However they are worded, all statements below give machine-learned estimates of the named method's results, not calculations or measurements. Some random noise has been added.

Surrogate HSE06 | the Ta-on-Si substitution next to an empty O lattice site in Si2N2O (Cmc21) | pairing energy (isolated neutral defects minus neutral pair, positive if bound) | 1.0 eV
[surrogate HSE06] The defect-pair binding energy (all species neutral, positive for attraction) for SiO2 (P3221) containing an extra Cr atom between lattice sites and an extra Na atom between lattice sites as nearest neighbours is 0.79 eV.
For the nearest-neighbour pair of the Sc-on-Zn substitution and an extra O atom between lattice sites in zinc-blende ZnS, the surrogate HSE06 association energy (energy released on pairing, with all species neutral) is about 3.4 eV.
Turning to the Te_As substitutional defect adjacent to an interstitial H atom in AlAs, the surrogate HSE06 binding energy (separated minus paired, all defects neutral) amounts to 0.42 eV.
Based on surrogate HSE06, the neutral-pair binding energy (positive when the pair is more stable than its separate neutral parts) for the nearest-neighbour pair of Cl substituting for S and an extra Cr atom between lattice sites in ZnS is estimated at 0.3 eV.
Here the pair binding strength (energy by which the neutral pair lies below its separate neutral constituents) for a pair of adjacent defects in TiO2 (P42/mnm) comprising S on the O sublattice and substitutional As on the O site is given by surrogate HSE06 as 0.7 eV.
For a complex of the O monovacancy and P on the Ti sublattice at nearest-neighbour separation in anatase TiO2, the surrogate HSE06 neutral-pair binding energy is -0.18 eV.
Applied to the O-on-Se substitution and Fe substituting for W side by side in bulk 2H-WSe2 (remark: all defects neutral), surrogate HSE06 gives the pair binding energy as -0.3 eV.
Estimated binding energy for the first-neighbour pair formed by vanadium at an interstitial site and W substituting for Sn in rutile SnO2 (remark: all defects neutral) (surrogate HSE06): 1.62 eV.
Result for the Al interstitial paired with Li on the Ga sublattice at nearest-neighbour distance in wurtzite GaN, surrogate HSE06 level, defect binding energy (pair and separate parts all uncharged, positive means bound): 7.4 eV.
According to surrogate HSE06, the binding energy (neutral pair relative to its separate neutral parts, positive if bound) for Mn at an interstitial site and the Pd-on-Mg substitution side by side in MgO (Fm-3m) equals about 4.14 eV.
The surrogate HSE06 prediction for the complex binding energy (sum of the two neutral formation energies minus that of the neutral pair) of a single O interstitial immediately neighbouring a single C atom replacing O in MgO (Fm-3m) is 3.1 eV.
